README: all listed values are machine-learned estimates of what the stated method would give and should not be cited as calculations or measurements. Some random noise has been added.

For reference, the estimated HSE06 interstitial-to-cluster binding energy for the N interstitial held at the vacancy-centred B3V cluster in germanium (remark: all defects neutral) is 3.9 eV.
For the bulk-to-interface transfer energy (dopant energy at the best interface site minus that in the semiconductor) of the YS (relaxed from COD 1539528)/Si(111) heterointerface hosting Hf at an interstitial site (remark: an idealized interface), estimated r2SCAN yields about -2.13 eV.
For a single Be atom replacing Si paired with a single Be atom replacing Si at nearest-neighbour distance in SiGe, ordered as zinc blende (the real alloy is random) (remark: all defects neutral), estimated HSE06 gives the defect-defect binding energy as about 0.55 eV.
We consider MgB-ended aluminium diboride-type MgB2(10-14) covered first with Mg at an areal density of 5.8 nm^-2 and then with Bi(0001) (remark: not checked against measurements), for which the estimated r2SCAN work of separation (relaxed, with the impurity staying on whichever surface gives the lower energy) is 0.81 J/m2.
In the case of vanadium on the Cd sublattice immediately neighbouring a single Li interstitial in CdTe (F-43m) (remark: all defects neutral), the binding energy from estimated HSE06 is 0.70 eV.
For the bulk-to-interface transfer energy (dopant energy at the best interface site minus that in the semiconductor) for a substitutional Al atom in the interfacial region of Sc/SiGe(110) (remark: an idealized interface), the estimated r2SCAN value is -0.8 eV.
When VGe2 on Si(110) with Sb on the Si sublattice at the interface (remark: an idealized interface) is treated with estimated r2SCAN, the interfacial segregation energy (energy at the preferred interface site, taking the semiconductor interior as zero) is -1.0 eV.
Checked the estimated HSE06 pair binding energy (neutral charge states, negative if unbound) for the Se-on-As substitution paired with the Mg-on-Ga substitution at nearest-neighbour distance in zinc-blende GaAs and got 2.3 eV.
In the case of interstitial S at the Zn/Si(111) interface (remark: an idealized interface), the solute segregation energy (energy with the dopant at its preferred interface site less that with it in the semiconductor) from estimated r2SCAN is -2.05 eV.
With estimated HSE06, the pair binding energy (neutral charge states, negative if unbound) for the 1NN complex of one Fe atom in an interstitial position with interstitial Mn in germanium is 2.1 eV.
In estimated HSE06, the neutral-pair binding energy (positive when the pair is more stable than its separate neutral parts) associated with Hf at an interstitial site paired with substitutional S on the O site at nearest-neighbour distance in TiO2 (I41/amd) is 0.7 eV.
The entry for an interstitial B atom with Ga on a host lattice site as its nearest neighbour in Ge records the estimated HSE06 binding energy (separated minus paired, all defects neutral) as about 1.0 eV.
For the incremental binding energy (separate cluster and interstitial minus the combined complex, all neutral) of the defect in germanium made by adding a single Ag interstitial to a vacant site bordered by one B in substitutional positions, estimated HSE06 yields 4.0 eV.
Result for the Sb(0001)/RuB2(110) (ruthenium diboride structure) boundary decorated with a sheet density of 1.4e15 F atoms per cm² (remark: this method has passed no lab check, and failed one on pairs that react), estimated r2SCAN+rVV10 level, relaxed work of separation (impurity left on the energetically preferred surface): 0.4 J/m2.
For substitutional Zn on the Si site at the interface between Ni3Sn4 (relaxed from COD 2106093) and Si(001) (remark: an idealized interface), the interface segregation energy at the estimated r2SCAN level of theory is -1.88 eV.
As for the 1NN complex of C substituting for Al with one Mn atom in an interstitial position in α-Al2O3, the neutral-state binding energy with estimated HSE06 comes out at 3.4 eV.
Estimated sequential binding energy (energy with which the preformed neutral cluster holds one further neutral interstitial) for the complex formed when an extra N atom between lattice sites joins the vacancy-dopant cluster In4V in Si (estimated HSE06): 1.99 eV.
Modelling the Nb(110)-on-ilmenite-type MgTiO3(10-14) interface carrying 9.3 atoms/nm² of P (remark: this method failed a lab check: a work of adhesion's change between two substrates) with estimated r2SCAN+rVV10, one finds that the relaxed film-substrate work of separation is 0.8 J/m².
